# Approximate values from a learned model for possibly hypothetical materials (not calculations)

ML-r2SCAN+U gives LaCoTeO6 (space group P312) a total integrated IR intensity of 6212 km/mol. ML-r2SCAN + SOC predicts that AgCrHfS4 (space group Imma) has a r2SCAN gap with SOC of 1.01 eV. ML-r2SCAN+rVV10 gives Nb3B4(001) (Immm)/GaAs(111)A (F-43m), coincidence cell 3 a shortest distance across the interface of 2.49 Å. ML-r2SCAN predicts that Rh17Sb2 (space group R-3m) has a volume per atom of 14.4 Å3/atom. ML-r2SCAN gives Sc8Sb2Pt3Au3 (space group P4/mmm) a lowest plasmon energy of 12.8 eV. ML-r2SCAN gives AlGe3N5 (space group Cc) (at T = 300 K) a median lifetime of heat-carrying phonons of 72 ps. ML-r2SCAN predicts that Ti16Al3In20Ir (space group Amm2) has a R(550 nm) of 51.5 %. ML-r2SCAN gives ordered SrAuSn0.5Si0.5 (space group P3m1) an average sound velocity of 2.10 km/s. ML-r2SCAN predicts that Na3PaO4 (space group I4/mmm) has a hole effective mass in the ab plane of 1.94 m_0. ML-r2SCAN predicts that VBe2Pt9 (space group P4/mmm) has an E_coh of 5.82 eV/atom. ML-r2SCAN predicts that Ca2Cu3Al (space group P-4m2) has an elastic modulus c12 of 37 GPa. ML-r2SCAN+U predicts that CaYMnTaO6 (space group Pc) has a bulk-to-shear modulus ratio of 2.19. ML-r2SCAN predicts that Al2PdPt (space group Cmmm) has an imaginary dielectric function ε2 (interband only) at 1 eV of 18.4. ML-r2SCAN gives CaCoSn3 (space group Cmcm) a total density of states (TDOS) at EF of 0.452 per eV per atom. ML-r2SCAN predicts that FeMg5In4 (space group P4/mmm) has a total density of states (TDOS) at EF of 0.403 per eV per atom. ML-r2SCAN+rVV10 predicts that Mg9N (space group Cm) has a λ × ρ0 of 18.4 ×10⁻¹⁶ Ω m². ML-r2SCAN gives Hf4FeO4(PO4)3 (space group P1) a site magnetic moment (max.) of 3.39 Bohr magnetons. ML-r2SCAN gives CdBaO2 (space group R3m) a sound velocity vT (shear mode) of 1.74 km/s. ML-r2SCAN predicts that Ca2Ir2Pt (space group Immm) has a λ × ρ0 of 14.7 ×10⁻¹⁶ Ω m². ML-r2SCAN+U shifted to the HSE06 gap gives RaY2Fe3P2O13 (space group P-3m1) an ideal solar conversion efficiency of a 0.5 micron thick PV cell without phonon-assisted absorption of 1.2 %. ML-r2SCAN predicts that ScNiSb4 (space group P2/m) has a largest sphere-integrated spin magnetic moment of 0.35 Bohr magnetons. ML-r2SCAN predicts that LiPd3Si2 (space group P21/m) has a λ × ρ0 of 21.2 ×10⁻¹⁶ Ω m². ML-r2SCAN+rVV10 and r2SCAN gives K2TiHF7 (space group P21/m) a total integrated IR intensity of 6135 km/mol. ML-r2SCAN+rVV10 predicts that FeRh2Te4 (space group C2/m) has a R(650 nm) of 51.9 %. ML-r2SCAN gives TaNbNiIr (space group P4mm) a D_calc of 14.3 g/cm3. ML-r2SCAN predicts that YZrAsS5 (space group Pna21) has a highest LO frequency of the IR-active modes of 406 cm-1. ML-r2SCAN+rVV10 predicts that Na6Hf3MoSe11 (space group Cm) (at T = 300 K) has a lattice component of thermal conductivity (κl) of 1.21 W/(m K). ML-r2SCAN shifted to the HSE06 gap predicts that Na2MgH4 (space group I41/acd) has a birefringence in the long-wavelength limit of 0.0078. ML-r2SCAN+U shifted to the HSE06 gap gives Li5Ca4MnO10 (space group P-1) an E_onset (direct absorption, α = 1/μm) of 1.59 eV. ML-r2SCAN predicts that Y28Ag7Te7PdSe15 (space group P2/m) has a D_calc of 6.04 g/cm3. ML-PBEsol+U predicts that CsSnIO6 (space group P312) has a highest LO frequency of the IR-active modes of 688 cm-1. ML-r2SCAN shifted to the HSE06 gap gives AgMgPaS4 (space group Imma) a refractive index at 589 nm for light polarized along c of 2.83.